At the ML-DFT-HSE06 level, tetragonal barium fluoride bromide (P4/nmm) shows a reflectance R (hν < E<sub>g</sub>) of 0.072.
At the ML-r2SCAN+U shifted to the HSE06 gap level, monoclinic NaVBrCl<sub>4</sub> (C2/m) shows an Abbe value of 6.6.
At the ML-r2SCAN+rVV10 level, tetragonal MgBiSe<sub>2</sub>F (P4/nmm) shows an electron effective mass along the c axis of 14.3 m₀.
According to ML-DFT-r2SCAN, NaIn5Se8 (C2/m) has a valence-band separation E<sub>v1</sub> − E<sub>v2</sub> of 0.028 eV.
According to ML-DFT-r2SCAN, monoclinic NiAg<sub>2</sub>Te<sub>2</sub>Se<sub>2</sub> (P2/m) has a Q<sub>LSP</sub> (−ε′/ε″) at 633 nm of 0.32.
At the ML-DFT-r2SCAN level, monoclinic Hf<sub>5</sub>Ti<sub>2</sub>N<sub>5</sub> (C2/m) shows a resistivity × MFP, worst axis of 24.5 ×10⁻¹⁶ Ω m².
According to ML-r2SCAN+U, Cu2V3(P5IrO20)(PO4) (P1) has an elastic stiffness constant C<sub>11</sub> of 186 GPa.
At the ML-DFT-r2SCAN level, orthorhombic Ba<sub>3</sub>PdCl<sub>4</sub>F<sub>8</sub> (Pmmn) shows an effective mass of holes in the c direction of 5.0 m₀.
At the ML-DFT-r2SCAN level, monoclinic Cu<sub>3</sub>Ir<sub>2</sub>Si (Cm) shows a free-carrier plasma energy without interband screening of 4.56 eV.
According to ML-DFT-r2SCAN, tetragonal CsMg<sub>30</sub>AlO<sub>32</sub> (P4/mmm) has a phonon contribution to the Helmholtz free energy (T = 50 K) of 74.2 meV/atom.
At the ML-DFT-r2SCAN level, orthorhombic MgAlO(BO<sub>3</sub>) (Pmc2<sub>1</sub>) shows a net spin moment of 0.000 μB/atom.
At the ML-r2SCAN+rVV10 shifted to the HSE06 gap level, tetragonal CaSbS<sub>2</sub>F (P4/nmm) shows a refractive index at 589 nm (E ⊥ c) of 2.36.